## Mn4NbTi3 (Pmmm)
ML-DFT (r2SCAN) results
E_f: -0.08 eV per atom

## Si0.09375Ge0.90625/Si0.65625Ge0.34375 on Si0.4375Ge0.5625(001)
ML-HSE06 with spin–orbit coupling results
remark: this method failed a lab check
conduction band offset ΔE_c (positive if lower in Si0.09375Ge0.90625): -0.40 eV

## scandium orthoaluminate (Pnma), phosphorus-for-oxygen substitution, in the growth that favours it most
ML-r2SCAN with HSE06 band edges results
remark: further charges may be stable
midgap formation energy: 5.31 eV

## As5Bi5Ge4Tc5(103) surface (I4/mmm)
ML-DFT (r2SCAN) results
electron work function: 4.41 eV

## Rb4(H2P2O7)2·H2O (C2/c), hydrogen interstitial, in the growth that favours it most
ML-r2SCAN with HSE06 band edges results
remark: further charges may be stable
midgap formation energy: 1.17 eV

## CuLa2MgO5 (C2/m)
ML-r2SCAN+U results
predicted bandgap: 1.74 eV

## Al3Li3MnO7 (P2_1/m)
ML-r2SCAN+U results
remark: without LO-TO splitting
highest-frequency Γ mode without LO–TO splitting: 761 cm⁻¹

## Rb4Co2SiPoO8 (P-6m2)
ML-r2SCAN+U results
electron band mass: 0.78 mₑ

## lanthanum scandate/La0.5Bi0.5In0.5Y0.5O3 on SrSnO3(001)
an ML model of a dielectric-dependent hybrid with spin–orbit coupling results
remark: this method failed a lab check
valence band offset ΔE_v (positive if lower in La0.5Bi0.5In0.5Y0.5O3): -0.77 eV

## Co9Ru9MgGaAl16 (Pmmm), (112) surface
an ML model of the study of adsorption in HSE06 (starting from r2SCAN's structures) results
energy of adsorption of OH from the Heyd–Scuseria–Ernzerhof (HSE06) functional: -0.78 eV

## amorphous (Ti0.67Si0.33)O2
ML-DFT (r2SCAN) results
remark: a learned potential made the glass
static relative permittivity: 14.4

## tungsten(110) [Im-3m] on rhombohedral indium monoselenide (0001), lattice match 2
ML-r2SCAN+rVV10 with HSE06 band edges results
remark: this method failed a lab check
electron injection barrier: 0.60 eV